Output of a DFT surrogate for known or invented materials

monolayer ZrS2/NiSi2(110) interface; ML-r2SCAN+rVV10; unrelaxed separation energy per unit area: 0.4 J/m2
monolayer WSi2N4/TiC(100) interface; ML-r2SCAN+rVV10; unrelaxed separation energy per unit area: 0.4 J/m2
monolayer WSi2N4/IrO2(110) interface; ML-r2SCAN+rVV10; unrelaxed separation energy per unit area: 0.5 J/m2
monolayer PtSe2/Ru(11-20) interface; ML-r2SCAN+rVV10; unrelaxed separation energy per unit area: 3.9 J/m2
monolayer ZrNCl on Cu3Au(111); ML-r2SCAN+rVV10; unrelaxed separation energy per unit area: 0.3 J/m2
monolayer MoS2 on Hf(0001); ML-r2SCAN+rVV10; unrelaxed separation energy per unit area: 3.2 J/m2
monolayer SnS2/TiN(100) interface; ML-r2SCAN+rVV10; unrelaxed separation energy per unit area: 1.2 J/m2
monolayer WS2/Ru(10-11) interface; ML-r2SCAN+rVV10; unrelaxed separation energy per unit area: 1.6 J/m2
monolayer PtS2/Pd(100) interface; ML-r2SCAN+rVV10; unrelaxed separation energy per unit area: 1.9 J/m2
monolayer PtTe2/CuZn(110) interface; ML-r2SCAN+rVV10; unrelaxed separation energy per unit area: 1.0 J/m2
monolayer SnO on As(0001); ML-r2SCAN+rVV10; unrelaxed separation energy per unit area: 0.2 J/m2
monolayer InSe/Ti(0001) interface; ML-r2SCAN+rVV10; unrelaxed separation energy per unit area: 5.1 J/m2
monolayer SnS2 on Zn(10-10); ML-r2SCAN+rVV10; unrelaxed separation energy per unit area: 0.5 J/m2
monolayer Bi2Te3/Mg(10-10) interface; ML-r2SCAN+rVV10; unrelaxed separation energy per unit area: 0.8 J/m2
monolayer BiOI/Sn(101) interface; ML-r2SCAN+rVV10; unrelaxed separation energy per unit area: 0.3 J/m2
monolayer MoSSe (Se side down)/In(001) interface; ML-r2SCAN+rVV10; unrelaxed separation energy per unit area: 0.4 J/m2
monolayer SnS2/Co(0001) interface; ML-r2SCAN+rVV10; unrelaxed separation energy per unit area: 3.6 J/m2
monolayer PdSe2/Ag(110) interface; ML-r2SCAN+rVV10; unrelaxed separation energy per unit area: 1.0 J/m2
monolayer α-In2Se3 (tetrahedral In down)/Ta2Se interface; ML-r2SCAN+rVV10; unrelaxed separation energy per unit area: 0.3 J/m2
monolayer α-In2Se3 (tetrahedral In down)/RuO2(110) interface; ML-r2SCAN+rVV10; unrelaxed separation energy per unit area: 0.4 J/m2
monolayer h-BN/IrO2(110) interface; ML-r2SCAN+rVV10; unrelaxed separation energy per unit area: 0.7 J/m2
monolayer MoSi2N4 on Re(10-10); ML-r2SCAN+rVV10; unrelaxed separation energy per unit area: 0.5 J/m2
monolayer BiOCl/Co(10-10) interface; ML-r2SCAN+rVV10; unrelaxed separation energy per unit area: 0.5 J/m2
monolayer WSSe (Se side down)/TiTe2 interface; ML-r2SCAN+rVV10; unrelaxed separation energy per unit area: 0.3 J/m2
monolayer HfSe2/Al(111) interface; ML-r2SCAN+rVV10; unrelaxed separation energy per unit area: 0.5 J/m2
monolayer GaS/VN(100) interface; ML-r2SCAN+rVV10; unrelaxed separation energy per unit area: 0.5 J/m2
monolayer WSi2N4 on Td-MoTe2; ML-r2SCAN+rVV10; unrelaxed separation energy per unit area: 0.3 J/m2
monolayer GeSe/Ni(100) interface; ML-r2SCAN+rVV10; unrelaxed separation energy per unit area: 3.5 J/m2
monolayer GeSe/ZrC(100) interface; ML-r2SCAN+rVV10; unrelaxed separation energy per unit area: 1.0 J/m2
monolayer MoSSe (Se side down)/ZrSiS interface; ML-r2SCAN+rVV10; unrelaxed separation energy per unit area: 0.3 J/m2
monolayer BiOCl on Sn(100); ML-r2SCAN+rVV10; unrelaxed separation energy per unit area: 0.3 J/m2
monolayer h-BN/NiSi2(110) interface; ML-r2SCAN+rVV10; unrelaxed separation energy per unit area: 0.3 J/m2